Crystal; Space group; Method; Result
Rh2Ga5Al2; P-1; ML-r2SCAN; ωp 3.94 eV
Pt2GaGe; P4/mmm, No. 123; ML-r2SCAN; modulus of rigidity 40.8 GPa
ordered Hf0.5Zr0.5TaInO6; P4_2nm, No. 102; ML-r2SCAN; predicted electronic band gap 3.52 eV
PtSi on H-terminated diamond(111); -; ML-r2SCAN; interface energy E_int 0.29 J/m²